Properties predicted by machine learning for possibly hypothetical materials (not simulated directly)

orthorhombic GdMoN3 in Pna21, V(N)^0, N-rich conditions by ML-r²SCAN → formation energy E_f 1.39 eV
Y2Ru4ZnSi3 in P-3m1, neutral Zn vacancy, Zn-rich by ML-r²SCAN → formation energy E_f 1.75 eV
tetragonal TbIr4B4 in P42/n, V(Ir)^0, Ir-rich conditions by ML-r²SCAN → formation energy E_f 2.52 eV
tetragonal Zr10AlSnSb4 in I422, V(Al)^0, Al-rich conditions by ML-r²SCAN → formation energy E_f 2.96 eV
orthorhombic HfMg2Ru2W12Co2 in Cmmm, V(Ru)^0, Ru-rich conditions by ML-r²SCAN → formation energy E_f 2.93 eV
MgBeO2 in R-3m, neutral O vacancy, O-rich by ML-r²SCAN → formation energy E_f 7.37 eV
double perovskite NaLaFeWO6, V(W)^0, W-rich conditions by ML-r2SCAN+U → formation energy E_f 6.07 eV
tetragonal LiAgIn2Te4 in I-4, V(Ag)^0, Ag-rich conditions by ML-r2SCAN+rVV10 → formation energy E_f 0.85 eV
tetragonal SrNb2O5 in P4/mmm, V(Sr)^0, Sr-rich conditions by ML-r²SCAN → formation energy E_f 2.95 eV
ScAs3Se6 in C2/c, neutral Se vacancy, Se-rich by ML-r²SCAN → formation energy E_f 1.25 eV
monoclinic Mg2As5Zn5 in C2/m, V(Zn)^0, Zn-rich conditions by ML-r2SCAN+rVV10 → formation energy E_f 0.87 eV
triclinic Mn3Si4O12 in P-1, V(O)^0, O-rich conditions by ML-r2SCAN+U → formation energy E_f 3.65 eV
orthorhombic Ca6Ni2Pt in Immm, V(Pt)^0, Pt-rich conditions by ML-r²SCAN → formation energy E_f 2.51 eV
rhombohedral GeSb2Te4 in R-3m, V(Ge)^0, Ge-rich conditions by ML-r2SCAN+rVV10 → formation energy E_f 0.01 eV
orthorhombic LaFeO3 in Pnma, V(Fe)^0, Fe-rich conditions by ML-r2SCAN+U → formation energy E_f 6.56 eV
monoclinic CaLa3CuAu3Si4 in C2/m, V(Cu)^0, Cu-rich conditions by ML-r²SCAN → formation energy E_f 1.27 eV